Neural-network predictions for known or invented materials (not calculations)

Within ML-r²SCAN+rVV10 shifted to the HSE06 gap, CsTl2InCl6 (R-3) is found to have a Vd of 28.9. Within ML-r²SCAN shifted to the HSE06 gap, Na3P3SeS2O6 (P3) is found to have a Vd of 33.0.